Crystal  Space group  Case  Method  Remark  ε(+/0) − E<sub>v</sub> [eV]
BeSe  F-43m  Br on Se's site  ML-HSE  further charges may be stable  3.4
Ag2MgGeS4  I-42m  Mg on Ag's site  ML-HSE  further charges may be stable  2.1
CdSnF<sub>6</sub>  R-3  In<sub>Sn</sub> defect  ML-DD-RSH-CAM  further charges may be stable  3.0
ordered Sn<sub>0.75</sub>Ge<sub>0.25</sub>O<sub>2</sub>  Immm  S<sub>O</sub> defect  ML-r²SCAN with HSE06 band edges  further charges may be stable  1.1
Lu4Si2O7Se3  I41/amd  As on Se's site  ML-HSE  further charges may be stable  0.8
CdMgSe2  Cmce  interstitial Cd  ML-HSE  further charges may be stable  2.1
GaAlB2As4  I-4  Ni on As's site  ML-r²SCAN with HSE06 band edges  further charges may be stable  0.2
Sr2ScGaS5  Cmc21  Zr on Sc's site  ML-r²SCAN with HSE06 band edges  further charges may be stable  2.3
InGaSb2  I-42d  interstitial Sb  ML-HSE  further charges may be stable  0.4
BiOBr  P4/nmm  O<sub>Br</sub> defect  ML-r²SCAN+rVV10 with HSE06 band edges  further charges may be stable  0.8
tetragonal KBH<sub>4</sub>  -  Si<sub>B</sub> defect  ML-DD-RSH-CAM  further charges may be stable  6.9
HfSnSi<sub>2</sub>O<sub>7</sub>  C2  Hf<sub>Sn</sub> defect  ML-HSE  further charges may be stable  3.2
Ag2CdSnSeS3  Cm  N on S's site  ML-HSE  further charges may be stable  0.0
CaZn<sub>2</sub>WN<sub>4</sub>  Pmn2<sub>1</sub>  Ni<sub>W</sub> defect  ML-r²SCAN+rVV10 with HSE06 band edges  further charges may be stable  1.0
K2LiIrH6  P-3m1  As on K's site  ML-r²SCAN with HSE06 band edges  further charges may be stable  2.1
Ca3BiN  Pm-3m  Pb on Bi's site  ML-HSE  further charges may be stable  0.0